# Surrogate-model predictions for materials that may not exist (not simulated directly)

- amorphous Te63Si31Ti6 oxide: ML-r²SCAN+rVV10 (remark: a learned potential made the glass) energy of formation ΔE_f -1.8 eV per atom
- melt-quenched amorphous In₀.₆₁Sn₀.₃₁Mg₀.₀₈O₁.₆₁: ML-r²SCAN+rVV10 (remark: a learned potential made the glass) energy of formation ΔE_f -1.8 eV per atom
- melt-quenched amorphous CH (ρ = 1.895 g/cm³): ML-r²SCAN+rVV10 (remark: a learned potential made the glass) energy of formation ΔE_f 0.1 eV per atom
- melt-quenched amorphous Ti₀.₆₅Ge₀.₂₂Zr₀.₁₃Ox: ML-r²SCAN+rVV10 (remark: a learned potential made the glass) energy of formation ΔE_f -3.0 eV per atom
- amorphous Cr36S45Se19: ML-r²SCAN+rVV10 (remark: a learned potential made the glass) energy of formation ΔE_f -0.6 eV per atom
- amorphous Si82Ba18 oxynitride with 36% N: ML-r²SCAN+rVV10 (remark: a learned potential made the glass) energy of formation ΔE_f -2.3 eV per atom
- melt-quenched amorphous aluminum hafnium oxynitride (Al₀.₅₈Hf₀.₄₂O₀.₆₃₅N₀.₇₁₆): ML-r²SCAN+rVV10 (remark: a learned potential made the glass) energy of formation ΔE_f -2.4 eV per atom
- a-Zr₀.₄₄Ti₀.₃₇Ca₀.₁₉: ML-r2SCAN meta-GGA (remark: a learned potential made the glass) energy of formation ΔE_f 0.3 eV per atom
- melt-quenched amorphous Se₀.₄₈Sb₀.₂₈Ge₀.₁₄Te₀.₁: ML-r²SCAN+rVV10 (remark: a learned potential made the glass) energy of formation ΔE_f -0.1 eV per atom
- melt-quenched amorphous Ni₀.₆₃N₀.₂₅Ta₀.₁₂: ML-r2SCAN meta-GGA (remark: a learned potential made the glass) energy of formation ΔE_f -0.1 eV per atom
- amorphous Ni68W18Co14: ML-r2SCAN meta-GGA (remark: a learned potential made the glass) energy of formation ΔE_f 0.1 eV per atom
- amorphous Mn70Bi30 oxide: ML-r²SCAN+rVV10 (remark: a learned potential made the glass) energy of formation ΔE_f -1.7 eV per atom
- a-Al₀.₆₇Si₀.₂₁Ta₀.₁₂: ML-r2SCAN meta-GGA (remark: a learned potential made the glass) energy of formation ΔE_f 0.0 eV per atom
- a-Ni₀.₈₁P₀.₁₂Zr₀.₀₇: ML-r2SCAN meta-GGA (remark: a learned potential made the glass) energy of formation ΔE_f -0.2 eV per atom
- amorphous P50Hf50 oxide: ML-r²SCAN+rVV10 (remark: a learned potential made the glass) energy of formation ΔE_f -3.1 eV per atom
- melt-quenched amorphous aluminum boron silicon oxynitride (Al₀.₆₄B₀.₂₄Si₀.₁₂O₀.₆₅₄N₀.₆₀₄): ML-r²SCAN+rVV10 (remark: a learned potential made the glass) energy of formation ΔE_f -2.1 eV per atom
- melt-quenched amorphous Te₀.₅₈La₀.₂₄Ge₀.₁₈: ML-r²SCAN+rVV10 (remark: a learned potential made the glass) energy of formation ΔE_f -0.7 eV per atom
- melt-quenched amorphous Se₀.₄₈Te₀.₃₃Si₀.₁Ge₀.₀₉: ML-r²SCAN+rVV10 (remark: a learned potential made the glass) energy of formation ΔE_f -0.1 eV per atom
- amorphous Zr61Al23Mg11Nb5 oxide: ML-r²SCAN+rVV10 (remark: a learned potential made the glass) energy of formation ΔE_f -3.5 eV per atom
- amorphous Al34Mg30Hf20Y16 oxide: ML-r²SCAN+rVV10 (remark: a learned potential made the glass) energy of formation ΔE_f -3.4 eV per atom
- melt-quenched amorphous La₀.₆₃Ta₀.₃₇O₁.₈₇: ML-r²SCAN+rVV10 (remark: a learned potential made the glass) energy of formation ΔE_f -3.5 eV per atom
- melt-quenched amorphous Se₀.₄₅B₀.₃S₀.₁₉Ge₀.₀₆: ML-r²SCAN+rVV10 (remark: a learned potential made the glass) energy of formation ΔE_f -0.3 eV per atom
- melt-quenched amorphous Si₀.₅₅Ge₀.₄₁W₀.₀₄O₂.₀₄: ML-r²SCAN+rVV10 (remark: a learned potential made the glass) energy of formation ΔE_f -2.4 eV per atom
- a-W₀.₆B₀.₃₄Hf₀.₀₆: ML-r2SCAN meta-GGA (remark: a learned potential made the glass) energy of formation ΔE_f 0.0 eV per atom
- melt-quenched amorphous La₀.₅₉Ta₀.₄₁O₁.₉₁: ML-r²SCAN+rVV10 (remark: a learned potential made the glass) energy of formation ΔE_f -3.5 eV per atom
- melt-quenched amorphous Ta₀.₅₈W₀.₄₂O₂.₇₁: ML-r²SCAN+rVV10 (remark: a learned potential made the glass) energy of formation ΔE_f -2.7 eV per atom
- amorphous Zn52In40Fe8 oxide: ML-r²SCAN+rVV10 (remark: a learned potential made the glass) energy of formation ΔE_f -1.7 eV per atom
- melt-quenched amorphous La₀.₆₆Nb₀.₂₈Ba₀.₀₆O₁.₇₅: ML-r²SCAN+rVV10 (remark: a learned potential made the glass) energy of formation ΔE_f -3.5 eV per atom
- melt-quenched amorphous silicon phosphorus bismuth oxynitride (Si₀.₄₈P₀.₂₇Bi₀.₂₅O₁.₁₁₂N₀.₅₉₉): ML-r²SCAN+rVV10 (remark: a learned potential made the glass) energy of formation ΔE_f -1.9 eV per atom
- amorphous Si54N15Y24H7 at 2.429 g/cm³: ML-r²SCAN+rVV10 (remark: a learned potential made the glass) energy of formation ΔE_f -0.6 eV per atom
- melt-quenched amorphous Ge₀.₃₃Se₀.₂₅P₀.₂₁Te₀.₂₁: ML-r²SCAN+rVV10 (remark: a learned potential made the glass) energy of formation ΔE_f 0.0 eV per atom
- melt-quenched amorphous GaSnInOx (Ga:Sn:In = 43:42:15): ML-r²SCAN+rVV10 (remark: a learned potential made the glass) energy of formation ΔE_f -1.9 eV per atom